Surrogate-model predictions

CuAu3(111) [Pm-3m]/ScAlO3(110) [Pnma]
functional: surrogate r2SCAN+rVV10
remark: this method failed a lab check: work of separation
work of separation per unit area: 0.89 J/m^2

P4/mmm TaRu(101) on F-43m InSb(100)
functional: surrogate r2SCAN+rVV10
remark: this method failed a lab check: work of separation
work of separation per unit area: 2.26 J/m^2

WSi2(101) [I4/mmm]/Pd2Si(0001) [P-62m]
functional: surrogate r2SCAN+rVV10
work of separation per unit area: 3.16 J/m^2

ScPt3(111) [Pm-3m]/TiTc(111) [Pm-3m]
functional: surrogate r2SCAN+rVV10
work of separation per unit area: 4.16 J/m^2

GaAs(100) [F-43m]/Mg3Sb2(0001) [P-3m1]
functional: surrogate r2SCAN+rVV10
work of separation per unit area: 1.13 J/m^2

Cu(001) coating on MnP-structured PtSi(111)
functional: surrogate r2SCAN+rVV10
remark: this method has passed no lab check, and failed one on pairs that react
interface separation energy: 2.94 J/m^2

Fm-3m Pb(111) on P213 CoSi(110)
functional: surrogate r2SCAN+rVV10
work of separation per unit area: 1.59 J/m^2

P63/mmc Ti2InN(10-10) on Cmcm Zr3AlN(010)
functional: surrogate r2SCAN+rVV10
work of separation per unit area: 1.9 J/m^2

Cmcm HfTe5(010) on P21/c BaO2H2(001)
functional: surrogate r2SCAN+rVV10
remark: this method failed a lab check: work of separation
work of separation per unit area: 0.28 J/m^2

YIr2(111) [Fd-3m]/Nb2GaC(0001) [P6_3/mmc]
functional: surrogate r2SCAN+rVV10
work of separation per unit area: 4.35 J/m^2

MgO(100) [Fm-3m]/Sr3As4(010) [Fdd2]
functional: surrogate r2SCAN+rVV10
work of separation per unit area: 0.43 J/m^2

PdAs2(100) [Pa-3]/InP(100) [F-43m]
functional: surrogate r2SCAN+rVV10
remark: this method failed a lab check: work of separation
work of separation per unit area: 1.5 J/m^2

W2C(101) [Pbcn]/Ba2ZrO4(110) [I4/mmm]
functional: surrogate r2SCAN+rVV10
remark: this method failed a lab check: work of separation
work of separation per unit area: 2.18 J/m^2

C2/m CoGe(001) on F-43m InP(100)
functional: surrogate r2SCAN+rVV10
remark: this method failed a lab check: work of separation
work of separation per unit area: 2.41 J/m^2

P63/mmc Ru(0001) on Pn-3m SiC2N4(100)
functional: surrogate r2SCAN+rVV10
remark: this method failed a lab check: work of separation
work of separation per unit area: 1.15 J/m^2

YGe(001) [Cmcm]/TiSi(110) [Pnma]
functional: surrogate r2SCAN+rVV10
work of separation per unit area: 2.02 J/m^2